# ML estimates for real and hypothetical materials (not calculations)

ScCdAsSe (Pmmn), (102) surface by ML-r2SCAN+rVV10 => E_vac − E_VBM 4.99 eV
orthorhombic Ag₂CrO₄(001) by ML-r2SCAN => E_vac − E_VBM 6.35 eV